Estimates, from a fitted model

Columns: ML-estimated average volume per atom [Å³]; ML-estimated thermal conductivity [W/(m K)]; ML-estimated highest phonon frequency [cm-1]
NbCu2S8P2 is 21 1.38 620
K2SeO3 is 18.6 1.44 792
lanthanum titanium oxide LaTi16O44 is 12.2 3.09 956
cesium iron oxide CsFeO2 is 18.6 3.13 708
CsTaS2O9 is 15.8 2.14 1303
monoclinic HgH4C2IO5 (space group P21/c) is 13.2 1.13 3235
BaSrAsF is 28 1.50 231
Ag7S4 (space group Pnma) is 19.0 0.416 277
tetragonal Ca3Be2Ge3H2O12 (space group P42/n) is 11.3 2.29 1630
ZnS0.3Se0.7 is 22 7.0 297
BaTm4Nb2Sn3O18 is 13.0 1.35 827
GdH6CSe2O11 is 11.4 1.30 2479
Pb2Sn intermetallic is 30 19.1 86.4
Ge2.85Sn0.15Os2 is 15.4 4.06 322
cerium nickel antimonide CeNiSb is 23 2.36 205
RbMoBrO6 is 16.7 1.10 931
potassium indium selenide K5InSe12 is 30 0.65 268
cesium lanthanum telluride CsLaTe2 is 43 1.22 132
ZnPb intermetallic is 23 45.3 117
cesium barium gallium phosphide Cs3Ba3GaP4 is 35 0.74 316
LiScHAsO5 is 10.8 2.97 1684
Li4Cu4I10O is 29 0.74 421
H2C6I2LiF is 17.4 2.28 3023
SiH4 is 13.8 6.9 2453
Rb2F5 is 18.5 0.91 564
ScPH3Cl3 is 19.5 2.92 2202
tetragonal Ni2CrSn intermetallic (space group I4/mmm) is 13.6 17.3 230
K5ErPb2Cl4O18 is 16.1 0.80 1002
Mn2As2H4O9 is 10.9 2.43 2310
Ag2O0.85S0.15 is 16.3 0.81 534
Cs2NbSe6O3 is 28 0.73 694
CuRh2 intermetallic is 13.3 61 251